* Ge0.59Ta0.31Zr0.06Te0.04O2.155 glass: ML-r²SCAN+rVV10 (remark: a learned potential made the glass) Young's modulus 66 GPa
* amorphous P37Ta20Te38Se5: ML-r²SCAN+rVV10 (remark: a learned potential made the glass) Young's modulus 34.1 GPa